Estimated by a model fitted to DFT

ML-r2SCAN+rVV10 predicts that a film of hexagonal Hf(0001) on tetragonal MoSi2(001) has an ideal work of separation of 4.36 J/m2. ML-r2SCAN+rVV10 predicts that a film of tetragonal Y2BiO2(001) on monoclinic Pt3Si(110) has an ideal work of separation of 3.33 J/m2. ML-r2SCAN+rVV10 predicts that a film of cubic LiZn(100) on fcc Au(110) has an ideal work of separation of 2.51 J/m2. ML-r2SCAN+rVV10 gives a film of rhombohedral Bi(01-15) on hexagonal PtSb(10-11) an ideal work of separation of 1.25 J/m2. ML-r2SCAN+rVV10 gives a film of rhombohedral Ti5Al2C3(0001) on cubic Rb2Te(111) (remark: this method failed a lab check: work of separation) an ideal work of separation of 0.85 J/m2. ML-r2SCAN+rVV10 gives a Zn(0001)/TiSi-ended Ti5Si3(0001) stack (remark: this method has passed no lab check, and failed one on pairs that react) an ideal work of separation of 2.23 J/m2. ML-r2SCAN+rVV10 predicts that a film of monoclinic Ga2O3(100) on wurtz-stannite AgCd2GaS4(110) has an ideal work of separation of 0.42 J/m2. ML-r2SCAN+rVV10 predicts that a film of orthorhombic PdSi(011) on hexagonal MoC(10-10) has an ideal work of separation of 2.59 J/m2.